Compound & Space group & Method & Drude plasma energy ħΩ_p [eV] \\
\hline
CaLa2V & No. 63 & ML-DFT-r2SCAN & 1.89 \\